Compound	Space group	System	Method	Remark	Result
Sr2LuSbO6(331) slab	No. 225	from the bulk band edges	ML-r2SCAN	-	E_vac − E_VBM 5.09 eV
Ir (111) bonded to Ta-terminated 211 MAX-structured Ta2AlC (0001)	-	-	ML-r2SCAN+rVV10	this method failed a lab check	ideal work of separation (W_sep) 6.50 J/m²